Predictions of a model fitted to DFT for materials that may not exist (not first-principles results)

Calculations on Be3SrPoO6 (R-3c) with ML-HSEsol yield an estimated bandgap energy of 3.97 eV. With ML-RPBE, we obtain for a (14-50) slab of W3Se4 (R-3) a N adsorption energy (RPBE) of 0.91 eV. With ML-r2SCAN meta-GGA, we obtain for PbCd(CO3)2 (R-3) a static dielectric constant ε0 of 16.2. With an ML model of a dielectric-dependent hybrid + spin-orbit coupling, we obtain for the KTaxNb1−xO3 (x = 0.5)/SrxPb1−xSnO3 (x = 0.5) interface on a (001) PbSnO3 substrate (remark: this method failed a lab check) a VBO (KTa0.5Nb0.5O3 relative to Sr0.5Pb0.5SnO3) of -0.30 eV. Calculations on ZrSnSb (P4/nmm) with ML-r2SCAN+D4 yield an E_form of -0.58 eV per atom. Calculations on a (102) slab of TiAuAsO (P4/nmm) with ML-RPBE yield a N adsorption energy (RPBE) of 0.49 eV. Calculations on Sc6Ag2Al (Immm) with ML-r2SCAN meta-GGA yield an estimated bandgap energy of 0.00 eV. Calculations on a Pm-on-Ge substitution (Pm_Ge) in ordered GeTe0.875Se0.125 (R3m) (in the growth regime where the defect forms most readily) with ML-r2SCAN+rVV10 with HSE06 band edges (remark: further charges may be stable) yield an E_form (EF at midgap) of 1.41 eV. With ML-r2SCAN meta-GGA, we obtain for Th3SiO4 (R-3m) a shear modulus G of 74 GPa. Calculations on IrCl4F6 (P21/c) with ML-HSE06 hybrid DFT yield an estimated bandgap energy of 0.75 eV. With ML-rev-vdW-DF2, we obtain for Na2In2Te3 (R-3m) an E_form of -0.58 eV per atom. Calculations on Ca3Ni2Te3Pd (Pmmn) with ML-r2SCAN meta-GGA yield a K0 of 61 GPa. With ML-r2SCAN meta-GGA, we obtain for a (20-1) slab of Ti2Mo2N3 (C2/m) a specific surface energy of 1.95 J/m2. With ML-r2SCAN meta-GGA, we obtain for amorphous W20Te55S25 (remark: a learned potential made the glass) an εs of 20.1. Calculations on Fr2ReCl6 (Fm-3m) with ML-r2SCAN+rVV10 yield an electron effective mass of 3.9 m_0. With ML-r2SCAN+rVV10 with HSE06 band edges, we obtain for YF3(111) (β-YF3 type) covered by Ta(110) an n-type Schottky barrier height of 3.50 eV. Calculations on Al_i diffusion in ordered AlSb0.75P0.25 (P-43m) (ion charge: 3, path: the easiest) with ML-r2SCAN+rVV10 on a learned potential's paths yield a migration energy of 0.83 eV. With ML-r2SCAN+rVV10, we obtain for a (101) slab of AgCd2GaSe4 (I-42m) (from the bulk band edges) an E_vac − E_VBM of 5.75 eV. Calculations on amorphous 57.3SiO2-25.7TiO2-8.8La2O3-8.2B2O3 (mol%) with ML-r2SCAN with HSE06's shift (remark: a learned potential made the glass; this method failed a lab check) yield an estimated Tauc gap energy ET of 4.61 eV. With ML-r2SCAN with HSE06 band edges, we obtain for a Mn-on-Ca substitution (Mn_Ca) in CaGa5AgSe2O15 (C2/m) (in the growth regime where the defect forms most readily) (remark: further charges may be stable) an E_form (EF at midgap) of 1.01 eV. With ML-r2SCAN+rVV10 with HSE06 band edges, we obtain for Ru(10-10)/α-In2Se3 monolayer (tetrahedral In down) (remark: this method failed a lab check) an n-type Schottky barrier height of 0.24 eV. Calculations on an isolated Ta solute atom in Zr (zirconium) (P63/mmc) with ML-r2SCAN meta-GGA yield an enthalpy of dissolution of the solute from its elemental form of 0.73 eV. Calculations on Mg2FePbO6 (C2/m) with ML-r2SCAN+U yield a shear modulus G of 55 GPa. Calculations on Zr-terminated CaZrO3(010) (orthorhombic perovskite type) covered by Al(001) with ML-r2SCAN+rVV10 with HSE06 band edges yield an n-type Schottky barrier height of 1.51 eV. With ML-r2SCAN+U, we obtain for Mg2LiO4 (I4/mmm) an E_form of -1.94 eV per atom. Calculations on the Ta(100)/MoO3(100) contact with ML-r2SCAN+rVV10 with HSE06 band edges (remark: this method failed a lab check) yield an n-type Schottky barrier height of 0.18 eV. Calculations on a Mg-on-Al substitution (Mg_Al) in chalcopyrite copper aluminium ditelluride with ML-r2SCAN+rVV10 with HSE06 band edges (remark: further charges may be stable) yield a (0/-) thermodynamic transition level above the valence band edge of 0.05 eV. With ML-r2SCAN+rVV10, we obtain for Cs2NiBi2Te3S3 (C2) a hole effective mass of 1.66 m_0. Calculations on the (110) surface of CuAu7 (Fm-3m) with ML-r2SCAN meta-GGA yield a workfunction of 4.98 eV. Calculations on Os(0001) on TiO2(110) (brookite structure) with ML-r2SCAN+rVV10 (remark: this method failed a lab check) yield a work of separation of 1.27 J/m2. Calculations on Zr-terminated CaZrO3(010) (orthorhombic perovskite type) covered by Tl(0001) with ML-r2SCAN+rVV10 (remark: this method failed a lab check) yield a work of separation of 0.61 J/m2. With ML-r2SCAN meta-GGA, we obtain for UPt6Sn (P4/mmm) an E_form of -0.62 eV per atom.